Estimated by a model fitted to DFT

Calculations on monoclinic Pt5Se4(001)/monoclinic ZrSe3(001) with estimated r2SCAN+rVV10 (remark: this method failed a lab check: work of separation) yield a W_sep of 0.57 J/m².
With estimated r2SCAN+rVV10, we obtain for I4/mmm Hf3Te2(001) on Fm-3m Rh(111) a W_sep of 1.55 J/m².
Calculations on TiAl(101) on ScN(001) (rock salt structure) with estimated r2SCAN+rVV10 (remark: this method failed its lab check) yield a W_sep of 1.44 J/m².
With estimated r2SCAN+rVV10, we obtain for monoclinic TaTe2(20-1)/fcc Ag(111) a W_sep of 0.96 J/m².
With estimated r2SCAN+rVV10, we obtain for Cmcm InVO4(010) on I-42d SiO2(110) a W_sep of 2.01 J/m².
Calculations on hcp Os(0001)/cubic Si(111) with estimated r2SCAN+rVV10 (remark: this method failed a lab check: work of separation) yield a W_sep of 4.06 J/m².
With estimated r2SCAN+rVV10, we obtain for Heusler Co2MnGe(111)/orthorhombic YGe3(001) a W_sep of 3.62 J/m².
With estimated r2SCAN+rVV10, we obtain for R-3 CaSnO3(01-12) on P21/m TiS3(001) a W_sep of 0.35 J/m².
Calculations on MAX-phase V2GaC(0001)/orthorhombic Ca3VN3(100) with estimated r2SCAN+rVV10 (remark: this method failed a lab check: work of separation) yield a W_sep of 1.62 J/m².
With estimated r2SCAN+rVV10, we obtain for Pm-3m SrMg(110) on I4/mmm TiH2(101) a W_sep of 1.33 J/m².
With estimated r2SCAN+rVV10, we obtain for CsCl-type YbIn(110)/tetragonal CuGaS2(101) (remark: this method failed a lab check: work of separation) a W_sep of 1.61 J/m².
Calculations on Fm-3m NbC(100) on I222 Ag2BaSnS4(001) with estimated r2SCAN+rVV10 (remark: this method failed a lab check: work of separation) yield a W_sep of 0.74 J/m².
With estimated r2SCAN+rVV10, we obtain for Rh(001) on Zr-ended CaZrO3(010) (orthorhombic perovskite structure) (remark: this method failed a lab check: a work of adhesion's change between two substrates) a W_sep of 1.79 J/m².
With estimated r2SCAN+rVV10, we obtain for antifluorite Rh2P(111)/trigonal La2O3(0001) (remark: this method failed a lab check: work of separation) a W_sep of 1.4 J/m².
With estimated r2SCAN+rVV10, we obtain for cubic Pd3Sn(111)/tetragonal TaO2(100) a W_sep of 1.42 J/m².
With estimated r2SCAN+rVV10, we obtain for TiN(001) on LaB6(111) (calcium hexaboride structure) (remark: this method has passed no lab check, and failed one on pairs that react) a W_sep of 0.96 J/m².
Calculations on tetragonal Ta2Ni(110)/hexagonal YGa2(0001) with estimated r2SCAN+rVV10 yield a W_sep of 3.76 J/m².
With estimated r2SCAN+rVV10, we obtain for cubic ThN(111)/monoclinic TaTe2(20-1) a W_sep of 2.33 J/m².
Calculations on I4/mmm Mn2Au(110) on Pmc21 AlInN2(100) [wurtzite (11-20)] with estimated r2SCAN+rVV10 (remark: this method failed a lab check: work of separation) yield a W_sep of 2.05 J/m².
With estimated r2SCAN+rVV10, we obtain for C2/m NbTe2(20-1) on I41/amd ScPO4(110) (remark: this method failed a lab check: work of separation) a W_sep of 0.22 J/m².
Calculations on cubic InSb(110)/cubic ZnSe(110) with estimated r2SCAN+rVV10 yield a W_sep of 0.36 J/m².
With estimated r2SCAN+rVV10, we obtain for hexagonal Ti2GaC(0001)/tetragonal Ir3Si(101) a W_sep of 6.21 J/m².
With estimated r2SCAN+rVV10, we obtain for cubic TaIr3(110)/tetragonal Ga2Te5(101) (remark: this method failed a lab check: work of separation) a W_sep of 3 J/m².
Calculations on δ-NbN(100)/cubic LiZn(110) with estimated r2SCAN+rVV10 yield a W_sep of 1.53 J/m².